Rough figures, taken from calculations and perturbed at random.

In the case of a defect pair of Zr-site Nb and Zr-site Sr in baddeleyite (zirconium dioxide), the binding energy (positive if they attract) (Nb_Zr(-1) + Sr_Zr(-2) → Nb_Zr–Sr_Zr(-3)) from approximate hybrid DFT (HSE06) is about 0.10 eV.
The entry for a defect pair of Zr-site Hf and H in an interstitial position in monoclinic zirconium dioxide (P2_1/c, no. 14) records the approximate hybrid DFT (HSE06) binding energy (positive if they attract) (Fermi level at the conduction band's bottom) as about -0.05 eV.
Here the binding energy (positive if they attract) (Si_Hf(0) + v_Hf(-1) → Si_Hf–v_Hf(-1)) for a defect pair of a Si-on-Hf antisite defect and a Hf monovacancy in zircon-type hafnium orthosilicate is given by approximate DFT (r2SCAN) as 2.81 eV.
Checked the approximate hybrid DFT (HSE06) binding energy (positive if they attract) (Fermi level at mid-gap) for a defect pair of B-site Si and B-site Si in h-boron nitride and got -0.59 eV.
In this work, the binding energy (positive if they attract) (F_O(+1) + Hf_Si(0) → F_O–Hf_Si(+1)) for a defect pair of O-site F and Si-site Hf in alpha-quartz silicon dioxide at the approximate hybrid DFT (HSE06) level is about 1.42 eV.
Within the approximate PBE0 approximation, the binding energy (positive if they attract) (Ga_Al(-2) + Hf_Al(-1) → Ga_Al–Hf_Al(-3)) for a defect pair of Al-site Ga and Al-site Hf in alpha-aluminum oxide (remark: some electrons of Ga_Al–Hf_Al(-3) may be the host's own; some electrons of Ga_Al(-2) may be the host's own) takes the value about 0.9 eV.
The approximate hybrid DFT (HSE06) data give the binding energy (positive if they attract) (Fermi level at the host's own trapped hole's level) for a defect pair of Hf-site Ga and Hf-site Sc in ordered Hf0.5Zr0.5O2 (Pc, no. 7, an ordered alloy) (remark: the host may rearrange around Ga_Hf–Sc_Hf(+1); a lower state of Ga_Hf–Sc_Hf(+1) may be missing; the host may rearrange around Ga_Hf(+1); the host may rearrange around Sc_Hf(+1)) as about 1.1 eV.
System: a defect pair of O-site N and O-site N in theta-aluminum oxide; functional: approximate hybrid DFT (HSE06); binding energy (positive if they attract) (Fermi level at mid-gap): 1.05 eV.
System: a defect pair of Y-site Al and an Y monovacancy in C-type yttria; functional: approximate PBE0; binding energy (positive if they attract) (Al_Y(0) + v_Y(-3) → Al_Y–v_Y(-3)): 0.40 eV.
In approximate hybrid DFT (HSE06), the binding energy (positive if they attract) (In_Hf(+1) + Sn_Hf(0) → In_Hf–Sn_Hf(+1)) associated with a defect pair of Hf-site In and Hf-site Sn in monoclinic hafnia (remark: the host may rearrange around In_Hf–Sn_Hf(+1); the host may rearrange around In_Hf(+1)) is -0.25 eV.
According to approximate hybrid DFT (HSE06), the binding energy (positive if they attract) (N_O(-1) + Y_Al(0) → N_O–Y_Al(-1)) for a defect pair of O-site N and Al-site Y in corundum (aluminum oxide) equals about -0.8 eV.
Checked the approximate DFT (r2SCAN) binding energy (positive if they attract) (Ca_Al(0) + Cl_O(+1) → Ca_Al–Cl_O(+1)) for Ca on Al's site next to Cl on O's site in α-Al2O3 (R-3c) and got 1.1 eV.
Turning to a defect pair of In-site W and interstitial O in c-indium(III) oxide, the approximate hybrid DFT (HSE06) binding energy (positive if they attract) (Fermi level at mid-gap) amounts to about 1.01 eV.
Evaluating the binding energy (positive if they attract) (Fermi level at mid-gap) for a defect pair of Mg-site Sc and a Mg monovacancy in magnesia (Fm-3m, no. 225) with approximate hybrid DFT (HSE06) gives about 1.14 eV.
